Estimates, from a fitted model

Columns: ML-estimated room-temperature thermal conductivity [W/mK]; ML-estimated highest phonon frequency [wavenumbers]; ML-estimated bulk modulus B [GPa]; ML-estimated formation enthalpy [eV/atom]
tin barium oxide SnBaO2 [#62] = 2.01 550 51 -2.27
ScBS3 = 5.4 900 59 -1.33
SrGeAs2 [#122] = 2.82 280 47 -0.64
Sr0.0576Ca2.8224Fe0.09Mn0.03Al2Si3O12 = 6.6 990 170 -3.40
europium gallium arsenide Eu5Ga2As6 = 1.48 220 51 -1.15
barium copper oxide BaCuO2 = 2.77 540 90 -1.87
Na3P2AuO8 = 1.95 1200 43 -2.11
potassium copper antimonide K7Cu12Sb12 = 23.2 180 40 -0.27
Fe2Si2S7 = 3.10 580 41 -0.70
Cr4AsO8 [#12] = 5.7 830 170 -2.13
PPt2 = 28.7 360 210 -0.44
Cs3Bi2Br6Cl3 = 0.220 240 13 -1.45
cadmium silver tin selenide CdAg2SnSe4 = 0.80 230 45 -0.38
Mn0.97Fe0.02Ca0.005C0.92Te0.08O3 = 3.47 1500 110 -1.80
Ca0.49Fe0.51O = 4.83 620 100 -2.35
calcium gadolinium gold oxide Ca4GdAu3O10 = 1.96 660 110 -2.14
barium zirconium telluride BaZrTe3 = 0.53 210 42 -1.44
barium samarium aluminum sulfide Ba3SmAlS6 [#167] = 0.72 430 48 -2.22
potassium silver oxide KAg5O3 = 1.04 540 55 -0.43
Cu2P3Se6 = 1.99 440 25 -0.16
ScHgAg7Te3Se3 = 0.226 240 50 -0.38
cadmium barium selenide Cd0.4Ba0.6Se [#216] = 0.84 180 41 -1.68
potassium manganese hydride K4MnH6 = 2.56 1200 18 -0.26
Ti(WO4)2 = 3.70 1000 79 -2.46
KRb2IrF7 = 1.25 560 29 -2.50
molybdenum oxide Mo5O4 = 11.4 580 230 -1.21
Cs2Na3Li4As3 = 1.31 370 20 -0.62
calcium bismuth oxide Ca3Bi2O6 = 2.02 610 59 -2.34
lithium rubidium oxide Li1.98Rb0.02O = 11.9 560 77 -2.05
CdS0.95Se0.05 = 7.3 290 60 -0.78
Rb12Sb4Te13 = 0.59 170 12 -0.88
CsAg5S3 = 0.228 290 39 -0.39